# Machine-learning estimates for materials that may not exist

Crystal; Symmetry; Method; Result
Fe7Rh2Al; P4/mmm; ML-r²SCAN; plasma frequency ωp 4.57 eV
Cu3Mg3Zn2; Amm2; ML-r²SCAN; plasma frequency ωp 6.96 eV
EuRuH5; P4/mmm; ML-r²SCAN; plasma frequency ωp 1.99 eV
Gd2Cu2Tl; P4/mbm; ML-r²SCAN; plasma frequency ωp 3.57 eV
Nb3Cu2Ni2Sn2Ge2; I-4c2; ML-r²SCAN; r2SCAN plasma frequency 1.97 eV
InFe2Pd7Pt2; C2/m; ML-r²SCAN; plasma frequency ωp 4.26 eV
Co3Pd4Cu; R3m; ML-r²SCAN; plasma frequency ωp 5.96 eV
Mn5Al2GaOs2; P4_2/mmc; ML-r²SCAN; plasma frequency ωp 2.64 eV
Ba2RuCuN; P4/mmm; ML-r2SCAN+rVV10; plasma frequency ωp 4.24 eV
SrYPt4Te2; Pmm2; ML-r²SCAN; plasma frequency ωp 3.31 eV
Sr2MgRh4As3; P-4m2; ML-r²SCAN; plasma frequency ωp 3.19 eV
NiAu6Zn; I4/mmm; ML-r²SCAN; plasma frequency ωp 6.33 eV